Estimated by a model fitted to DFT

With surrogate HSE06, we obtain for a complex of a Be atom occupying a Si site and Sn on the C site in 4H-SiC (space group P63mc) a binding energy for Be_Si(0) + Sn_C(+1) → Be_Si–Sn_C(+1) of 3.35 eV. With ML-HSE06, we obtain for the first-neighbour pair formed by Cl on the O sublattice and the Nb_Zn substitutional defect in wurtzite ZnO (remark: shallow levels aren't counted) a +3/+2 charge-state transition energy above the VBM of 1.48 eV. With ML-predicted HSE06, we obtain for a single Si atom replacing Ga in the first coordination shell of the Sc_Ga substitutional defect in zinc-blende GaAs a binding energy in the neutral charge state of 0.03 eV. With surrogate HSE06, we obtain for a nearest-neighbor pair of Sc at a Si site and Ba at a Si site in β-Si3N4 a binding energy (positive if they attract) (Ba_Si(-2) + Sc_Si(-1) → Ba_Si–Sc_Si(-3)) of -0.79 eV.